Calculated results with some random noise added

[approximate hybrid DFT (HSE06)] diamond-cubic germanium (space group Fd-3m, cubic), aluminum-boron pair (Al_Ge–B_Ge): complex binding energy (energy released on pairing) for (Al_Ge-B_Ge) (q = -2) formed from Al_Ge (q = -1) + B_Ge (q = -1) = -0.1 eV
[approximate hybrid DFT (HSE06)] ordered Hf0.5Zr0.5O2 (space group Pc, monoclinic), fluorine-oxygen pair (F_O–O_i), atomically ordered alloy (remark: the host may rearrange around F_O–O_i(0)): complex binding energy (energy released on pairing) for neutral pair from neutral constituents = 3.22 eV
[approximate hybrid DFT (HSE06)] α-quartz silicon dioxide (space group P3221, trigonal), gallium-hafnium pair (Ga_Si–Hf_Si) (remark: Ga_Si–Hf_Si(-1) is lower with its parts further apart): complex binding energy (energy released on pairing) for E_F at the CBM = -0.33 eV
[approximate hybrid DFT (HSE06)] baddeleyite (zirconium oxide), carbon-chlorine pair (C_O–Cl_O) (remark: a level of C_O–Cl_O may be missing): complex binding energy (energy released on pairing) for E_F at the CBM = 0.33 eV
[approximate hybrid DFT (HSE06)] α-Al2O3 (space group R-3c), Zr on Al's site next to Zr on Al's site: complex binding energy (energy released on pairing) for (Zr_Al-Zr_Al) (q = -1) formed from Zr_Al (q = -1) + Zr_Al (q = 0) = 2.16 eV
[approximate hybrid DFT (HSE06)] diamond cubic elemental silicon, germanium-fluorine pair (Ge_Si–F_i): complex binding energy (energy released on pairing) for (Ge_Si-F_i) (q = +1) formed from Ge_Si (q = 0) + F_i (q = +1) = 0.01 eV
[approximate hybrid DFT (HSE06)] 4H-SiC (space group P63mc), Sc on Si's site next to a vacancy of C: complex binding energy (energy released on pairing) for neutral pair from neutral constituents = 3.36 eV
[approximate hybrid DFT (HSE06)] ferroelectric orthorhombic hafnium dioxide, vacancy-vacancy pair (V_Hf–V_O) (remark: the host may rearrange around v_Hf–v_O(+2); a lower state of v_Hf–v_O(+2) may be missing; v_Hf(0) can rearrange into a lower defect; the host may rearrange around v_Hf(0); v_Hf can rearrange into a lower defect): complex binding energy (energy released on pairing) for (V_Hf-V_O) (q = +2) formed from V_Hf (q = 0) + V_O (q = +2) = 1.97 eV